At the ML-r2SCAN and r2SCAN+rVV10 level, Rb₂Te₂ (P6₃/mmc) shows an electronic dielectric constant of 4.27. According to ML-HSE06, As₃KO₉Zn (R32) has an electronic dielectric constant of 2.78. At the ML-HSE06 level, AgLuOTe (Pbcn) shows an electronic dielectric constant of 7.28. At the ML-HSE06 level, SSe₅Sr₆ (C2/m) shows an electronic dielectric constant of 4.59. At the ML-r2SCAN level, Zn4IrMo3O12 (Cm) shows an ε_∞ (r2SCAN) of 6.88. According to ML-r2SCAN and HSE06, CsGeO₃Rb (C2/m) has an electronic dielectric constant of 2.67. At the ML-HSE06 level, CeNa₃Np₂S₆ (C2/m) shows an electronic dielectric constant of 5.17. At the ML-r2SCAN level, B₅NaO₉Sr (P2₁/c) shows an ε_∞ (r2SCAN) of 2.52. According to ML-HSE06, CaN₂Ti (I-42d) has an electronic dielectric constant of 5.87. At the ML-r2SCAN level, Al₈As₁₁BiGa₅P (F-43m) shows an ε_∞ (r2SCAN) of 10.0. At the ML-HSE06 level, CaMgO₆SiTi (P321) shows an electronic dielectric constant of 3.36. At the ML-r2SCANh level, PdP3O9 (P-1) shows an electronic dielectric constant of 2.99. According to ML-HSE06, CrO₆S₃Sr₃W (Cc) has an electronic dielectric constant of 4.04. At the ML-HSE06 level, Na2AcRhF8 (P21212) shows an electronic dielectric constant of 2.29. According to ML-HSE06, CaCdO₂ (Pnma) has an electronic dielectric constant of 4.12. At the ML-r2SCAN level, Mg₂N₄SrW (Pbca) shows an electronic dielectric constant of 4.81.